Calculated results with some random noise added

compound & symmetry & system & functional & remark & result \\
\hline
monoclinic gallium sesquioxide & - & calcium replacing gallium next to fluorine replacing oxygen & approximate HSE06 & - & pair binding energy (Fermi level at the host's own trapped hole's level, positive if bound) 0.41 eV \\
4H-SiC & P63mc & Al on Si's site next to Be on Si's site & approximate HSE06 & - & pair binding energy (neutral defects, positive if bound) -0.1 eV \\
monoclinic HfO2 & P21/c & Ti on Hf's site next to Y on Hf's site & approximate HSE06 & - & ε(-2/-3) − E$_v$ 5.92 eV \\
WC-type tantalum(III) nitride & P-6m2, No. 187 & vacancy-assisted diffusion of substitutional cobalt on tantalum sites & approximate r2SCAN & - & migration barrier within the (0 0 1) plane 2.8 eV \\
low quartz (silicon(IV) oxide) & - & germanium replacing silicon next to a silicon-site vacancy & approximate HSE06 & Ge_Si–v_Si(-4) has rearranged away from the named sites; Ge_Si–v_Si(-4) may not be converged; Ge_Si–v_Si can rearrange into a lower defect; v_Si(-4) may not be converged & pair binding energy ($\mathrm{Ge_{Si}}$[0] + $\mathrm{V_{Si}}$[-4] -> ($\mathrm{Ge_{Si}}$–$\mathrm{V_{Si}}$)[-4], positive if bound) 1.18 eV \\
monoclinic zirconium(IV) oxide & - & fluorine replacing oxygen next to an oxygen-site vacancy & approximate HSE06 & - & ε(+2/+1) − E$_v$ 3.65 eV \\
wurtzite aluminium nitride & - & aluminum–nitrogen divacancy & approximate HSE06 & v_Al can rearrange into a lower defect & pair binding energy ($\mathrm{V_{Al}}$[0] + $\mathrm{V_{N}}$[+1] -> ($\mathrm{V_{Al}}$–$\mathrm{V_{N}}$)[+1], positive if bound) 2.86 eV \\
diamond cubic elemental silicon & Fd-3m, No. 227 & aluminum at a substitutional site next to an oxygen interstitial & approximate HSE06 & - & pair binding energy (neutral defects, positive if bound) -0.4 eV \\